{"compound": "PbSn0.25Ti0.75O3/potassium niobate heterojunction, (001) orientation, at the in-plane lattice constant of GdScO3", "method": "an ML model of a dielectric-dependent hybrid + spin-orbit coupling", "remark": "this method failed a lab check", "hole barrier from the first layer into the second [eV]": 0.79}